Surrogate-model predictions (not calculations)

Compound  Theory  Remark  Interfacial work of separation [J/m2]
Ru(0001) on B-ended HfB2(0001) (aluminium diboride structure)  ML-r2SCAN+rVV10  this method failed a lab check  5.50
Cu (111) on V-ended SrVO3 (001)  ML-r2SCAN+rVV10  this method failed a lab check  1.23
CoAl (110) on Sc-ended ScB2 (11−21)  ML-r2SCAN+rVV10  this method failed a lab check  2.50
Al3Sc (111) on BeO (10−10)  ML-r2SCAN+rVV10  this method failed a lab check  0.55
Sb (0001) on Ti-ended Ti5Si3 (0001)  ML-r2SCAN+rVV10  this method failed a lab check  1.94
Pt(001) on VC(110) (rock salt structure)  ML-r2SCAN+rVV10  this method failed a lab check  4.76
Cu3Au (111) on Zr-ended SrZrO3 (010)  ML-r2SCAN+rVV10  this method failed a lab check  1.11
Ti(0001) on Ta2O5(111) (B-type pentoxide structure)  ML-r2SCAN+rVV10  this method failed a lab check  3.23
Sb (0001) on PtCoO2 (11−20)  ML-r2SCAN+rVV10  this method failed a lab check  1.12
TiAl(101) on B-ended TaB2(0001) (aluminium diboride structure)  ML-r2SCAN+rVV10  this method failed a lab check  4.28
Ni (001) on CdF2 (111)  ML-r2SCAN+rVV10  this method failed a lab check  1.08
Sb (0001) on NaF (001)  ML-r2SCAN+rVV10  this method failed a lab check  0.19